Estimates for ideal, clean interfaces

{"compound": "P4/nmm ZrS (001)/I4/mcm CuAl₂ (110)", "method": "estimated r2SCAN+rVV10", "work of separation [J m-2]": 0.73}
{"compound": "I4/mmm NbPd₃ (101)/Pnma Sn₂S₃ (001)", "method": "estimated r2SCAN+rVV10", "remark": "this method failed a lab check: work of separation", "work of separation [J m-2]": 3.27}
{"compound": "Fm-3m La (111)/Pnma SnSe (100)", "method": "estimated r2SCAN+rVV10", "remark": "this method failed a lab check: work of separation", "work of separation [J m-2]": 1.75}
{"compound": "Pm-3m PrCd(100) on P63mc ZnO(11-20)", "method": "estimated r2SCAN+rVV10", "remark": "this method failed a lab check: work of separation", "work of separation [J m-2]": 2.72}
{"compound": "P4₂/mnm CrO₂ (100)/P6/mmm YSi₂ (10-10)", "method": "estimated r2SCAN+rVV10", "work of separation [J m-2]": 1.87}
{"compound": "P4/mmm TaRu(101) on Fm-3m HoAs(100)", "method": "estimated r2SCAN+rVV10", "work of separation [J m-2]": 2.43}
{"compound": "P4/nmm PrOCl (001)/P-4m2 HgCdTe₂ (001) [zincblende (100)]", "method": "estimated r2SCAN+rVV10", "work of separation [J m-2]": 0.2}
{"compound": "R-3m MoB₂ (01-12)/Pbcn Mo₂C (101)", "method": "estimated r2SCAN+rVV10", "work of separation [J m-2]": 5.79}
{"compound": "R-3m MoB₂ (10-11)/R-3m HgIn (01-12)", "method": "estimated r2SCAN+rVV10", "work of separation [J m-2]": 2.3}
{"compound": "F-43m CdS(111)A on P-3m1 Nd2O2S(0001)", "method": "estimated r2SCAN+rVV10", "work of separation [J m-2]": 0.78}
{"compound": "P-1 HfZrO₄ (001) [baddeleyite (001)]/P2₁/m TiS₃ (001)", "method": "estimated r2SCAN+rVV10", "work of separation [J m-2]": 0.33}
{"compound": "Pm-3m YbHg (110)/Pmc2₁ AlGaN₂ (100) [wurtzite (11-20)]", "method": "estimated r2SCAN+rVV10", "remark": "this method failed a lab check: work of separation", "work of separation [J m-2]": 1.61}
{"compound": "Fm-3m Ag (110)/R-3m RbHoS₂ (10-14)", "method": "estimated r2SCAN+rVV10", "remark": "this method failed a lab check: work of separation", "work of separation [J m-2]": 0.96}
{"compound": "P2₁2₁2₁ As₂O₅ (100)/R-3m LiRhO₂ (10-14)", "method": "estimated r2SCAN+rVV10", "work of separation [J m-2]": 1.98}
{"compound": "Pm-3m TbMg (100)/I-4 Cu₂ZnSnS₄ (001)", "method": "estimated r2SCAN+rVV10", "remark": "this method failed a lab check: work of separation", "work of separation [J m-2]": 3.57}
{"compound": "Im-3m W(110) on P-421m BaTe3(100)", "method": "estimated r2SCAN+rVV10", "remark": "this method failed a lab check: work of separation", "work of separation [J m-2]": 2.69}